Values estimated by a neural network

At the ML-r²SCAN+D3 level, melt-quenched amorphous Se-Ge-Si (18 at.% Ge and 11 at.% Si, balance Se) (remark: a learned potential made the glass) shows an E_form of -0.22 eV atom⁻¹.